Rough figures, taken from calculations and perturbed at random

Compound & Space group & System & Theory & Remark & Result \\
\hline
HfO2 & Pca21 & 1NN complex of a single Sr atom replacing Hf with substitutional N on the O site & approximate HSE06 & - & binding energy (positive if they attract) (N_O(+3) + Sr_Hf(-2) → N_O–Sr_Hf(+1)) 1.74 eV \\
hexagonal La2O3 & - & Y on La's site next to a vacancy of O & approximate HSE06 & - & fixed-charge binding energy for Y_La(0) + v_O(-2) → Y_La–v_O(-2) 0.3 eV \\
wurtzite AlN & - & C_N-Ti_Al complex & approximate HSE06 & - & association energy for C_N(0) + Ti_Al(+1) → C_N–Ti_Al(+1) 0.3 eV \\
β-Ga2O3 & - & one Zr atom in place of a host Ga atom next to N at a site normally held by O & approximate HSE06 & N_O–Zr_Ga(+5) may not be converged; the host may rearrange around N_O–Zr_Ga(+5) & pair binding energy (N_O(+4) + Zr_Ga(+1) → N_O–Zr_Ga(+5)) -2.53 eV \\
bixbyite In2O3 & - & N occupying one O site paired with an interstitial H atom at nearest-neighbour distance & approximate HSE06 & - & binding energy of the complex formed via N_O(+2) + H_i(+1) → N_O–H_i(+3) -0.52 eV \\
3C-SiC & F-43m & O_C-P_Si complex & approximate HSE06 & - & complex binding energy, O_C(+2) + P_Si(+1) → O_C–P_Si(+3) -1.7 eV \\
monoclinic ZrO2 & P21/c & complex of La in place of one Zr atom and a Mg_Zr substitution & approximate HSE06 & the host may rearrange around La_Zr–Mg_Zr(+1); a lower state of La_Zr–Mg_Zr(+1) may be missing; the host may rearrange around Mg_Zr(+1) & energy gain upon La_Zr(0) + Mg_Zr(+1) → La_Zr–Mg_Zr(+1) 1.46 eV \\
wurtzite GaN & - & B atom occupying a Ga site paired with a Ga_i interstitial & approximate HSE06 & - & energy lowering upon pairing, B_Ga(0) + Ga_i(+1) → B_Ga–Ga_i(+1) 3.3 eV \\